Properties predicted by machine learning for possibly hypothetical materials (not simulated directly):

With ML-r²SCAN+rVV10, we obtain for Sr$_{3}$Cu$_{4}$Sn$_{4}$Sb$_{4}$Pd$_{6}$ [No. 1] a DOS at E$_{F}$ with SOC of 0.347 per eV per atom. With ML-r²SCAN, we obtain for Ba$_{7}$As$_{3}$PtSe$_{6}$ [No. 2] a spacing of the two lowest CBs of 0.40 eV. With ML-r²SCAN, we obtain for CaHf$_{4}$O$_{9}$ [No. 12] a C$_{33}$ of 280 GPa. With ML-r²SCAN, we obtain for Hf$_{3}$Si$_{2}$N$_{6}$ [No. 166] a theoretical density of 8.61 g/cm3.